- Mn3TeS2 (#72): ML-r²SCAN me* 1.72 m_0
- P63/mmc YSF(10-10) on I-42m Cu2CdSiTe4(001): ML-r²SCAN+rVV10 (remark: this method failed a lab check) work per unit area to separate the interface into two free surfaces 0.35 J/m2
- CsLa(SeO4)2 (#2): ML-r²SCAN (remark: without LO-TO splitting) highest optical phonon frequency at Γ 926 cm⁻¹
- α-Ga2O3(0001) with a ScPt3 overlayer: ML-r²SCAN with HSE06 band edges (remark: this method failed a lab check) Ec − EF at the interface 0.56 eV
- Ag4AuLu3(SO4)8 (#6): ML-r²SCAN estimated band gap Eg 0.79 eV
- AlGaAs (Al fraction 0.9375)/In0.5Al0.25Ga0.25P grown on GaAs(001): ML-HSE06 + SOC (remark: this method failed a lab check) conduction band discontinuity ΔEc (positive if higher in In0.5Al0.25Ga0.25P) 0.12 eV
- ZnSb2S4 (#82), Li incorporated on the Zn sublattice, defect formation energy minimized over growth conditions: ML-r²SCAN with HSE06 band edges (remark: further charges may be stable) formation energy with the Fermi level at midgap 0.01 eV
- Sn15Ru (P-6m2), neutral Sn vacancy, Sn-rich: ML-r²SCAN E_f 0.46 eV
- Sc4Cr12FeGe14 (#12): ML-r²SCAN bulk elastic modulus 97 GPa
- Rb3PO3S (01-12) surface (#161): ML-r²SCAN surface formation energy 0.26 J/m2
- Y5RuAg2 (#55): ML-optB86b-vdW formation enthalpy -0.26 eV atom⁻¹
- KInAs4 (#62), As vacancy, defect formation energy minimized over growth conditions: ML-r²SCAN+rVV10 with HSE06 band edges (remark: further charges may be stable) formation energy with the Fermi level at midgap 1.34 eV
- Y3PdO6 (R-3): ML-r²SCAN optical dielectric constant calculated with r2SCAN 4.97
- Sb2Te3 monolayer supported on Pd(100): ML-r²SCAN+rVV10 unrelaxed interfacial cleavage energy 2.36 J/m2
- ZnInRhO4 (#9): ML-r²SCAN formation enthalpy -1.45 eV atom⁻¹
- TbMg2Pd2 (#139): ML-r²SCAN formation enthalpy -0.67 eV atom⁻¹
- amorphous Ir55B25Fe20: ML-r²SCAN (remark: a learned potential made the glass) ρ 14.67 g/cc
- glassy Ga–Si–Sb–Te (3 at.% Ga, 16 at.% Si, 64 at.% Sb and 17 at.% Te): ML-r²SCAN+D3 (remark: a learned potential made the glass) estimated energy gap excluding band tails 1.02 eV
- Y2(HPO3)3 (#62): ML-r²SCAN mh 7.2 m_0
- ordered VSi0.5Sn0.5 (#140): ML-GGA-PBEsol formation enthalpy -0.24 eV atom⁻¹
- glassy Y-Si-O-N (cation ratio Y:Si = 50:50, N/(N+O) = 0.38): ML-HSE (remark: a learned potential made the glass) estimated band gap Eg including band-tail states 4.23 eV
- monolayer TiS3 on TaC(100): ML-r²SCAN+rVV10 unrelaxed interfacial cleavage energy 0.99 J/m2
- ZnO(000-1) with a ScZn12 overlayer: ML-r²SCAN with HSE06 band edges (remark: this method failed a lab check) Ec − EF at the interface 0.11 eV
- AgSbFe2O6(O2) (#1): ML-PBEsol+U high-frequency dielectric constant 12.3